Values estimated by a neural network for real and hypothetical materials (not simulated directly).

compound; space group; case; theory; remark; result
ZrNiSi2; P4/nmm, #129; -; ML-DFT-r2SCAN; -; states at Fermi level 0.45 per eV per atom
ScOH; C2/m, #12; -; ML-r2SCAN+rVV10; -; vibrational free energy (600 K) 42 meV/atom
ErCu5In7; Imm2, #44; -; ML-DFT-r2SCAN; -; volume 18 Å³ per atom
amorphous C0.61H0.39 (mass density 2.347 g cm⁻³); -; -; ML-r2SCAN+rVV10; a learned potential made the glass; mean bond length 1.48 Å
Al3Sc2Ir3In; Amm2, #38; -; ML-DFT-r2SCAN; -; least unscreened plasma energy over polarisations 2.8 eV
Na8TiP4; Fd-3m; -; ML-r2SCAN+SOC; -; valence spin splitting 0.0 meV
Sn2NiRh; I4/mmm, #139; -; ML-DFT-r2SCAN; -; spin polarisation of current 17 %
ordered BeS0.6Se0.4; Imm2, #44; -; ML-DFT-r2SCAN; -; bulk over shear modulus 1.4
InVTeO6; P-31c, #163; -; ML-r2SCAN+U+rVV10; -; magnetisation 0.02 T
Ca3Sn2Cu3In; Amm2, #38; -; ML-DFT-r2SCAN; -; interband ε2 (1.5 eV) 22
Y12Si8Ag15Pt5; Pmm2, #25; -; ML-DFT-r2SCAN; -; unscreened plasma energy of free electrons 2.8 eV
amorphous Ga2O3-BaO (molar ratio 42.9:57.1); -; -; ML-r2SCAN with HSE06's shift; "a learned potential made the glass; this method failed a lab check"; refractive index at 633 nm 1.85
BaSrMgP2; Cmc21, #36; -; ML-r2SCAN+rVV10 and r2SCAN; -; size of hydrostatic d 4.7 pC/N
K3TeF; Pm-3m; -; ML-r2SCAN+rVV10; -; net magnetic moment 0.00 μB per atom
ZnMnAl4Te8; P-4, #81; -; ML-r2SCAN+rVV10; -; magnon bandwidth 1.8 meV
Cmcm YSi (010) on top of R-3m MoB2 (10-14); -; -; ML-r2SCAN+rVV10; -; shortest distance across 2.4 Å
BaSrCu2S3; I4mm, #107; -; ML-r2SCAN+rVV10; -; cohesive energy with spin-orbit coupling 4.5 eV/atom
Ca2V2O7; C2/m, #12; at T = 300 K; ML-DFT-r2SCAN; -; tunnelling percent of conductivity 13
SrAl12O19; P63mc; -; ML-DFT-r2SCAN; -; highest phonon frequency 941 cm-1
Ca2RhPd3Si4; P-4m2; -; ML-DFT-r2SCAN; -; universal anisotropy index 0.3
U2Co3Zn9; Cmcm, #63; -; ML-DFT-r2SCAN; -; largest spin moment within a sphere 2.1 μB
LaAsS3; Pna21; -; ML-DFT-r2SCAN; -; highest polar longitudinal frequency 364 cm-1
Mo3GeS2; Immm, #71; -; ML-DFT-r2SCAN; -; vibrational free energy (298 K) 4 meV/atom
SrPd2SiP; I4mm, #107; -; ML-DFT-r2SCAN; -; interband ε2 (1.25 eV) 15
K2NaP; P63/mmc, #194; at T = 300 K; ML-r2SCAN+rVV10; -; four phonon percent of heat carrying phonons scattering 12
La3CuMn3; Pmm2; -; ML-DFT-r2SCAN; -; highest plasma frequency 1.9 eV
Zn2In2Se5; P-3m1, #164; -; ML-r2SCAN+rVV10; -; estimated least direct gap 0.4 eV
Cs4IBrCl3F3; I4/mmm, #139; -; ML-r2SCAN+rVV10 shifted to the HSE06 gap; -; direct absorption at 589 nm 0 per μm
K2ZnSe2; Ibam; -; ML-r2SCAN+rVV10 shifted to the HSE06 gap; -; refractive index at 589 nm (along c) 2.2
La4Mg12Zn10Cu3Os; P63/mmc; -; ML-DFT-r2SCAN; probably metallic, and in good metals electrons carry most of the heat; minimum lattice thermal conductivity 0.71 W/(m K)
Y4AuGeN2; P-6m2, #187; -; ML-DFT-r2SCAN; -; rms Fermi velocity 4.4 ×10⁵ m/s
CaSi2NiGe2Ir6; P6/mmm, #191; -; ML-DFT-r2SCAN; -; reflectance (633 nm) 57 %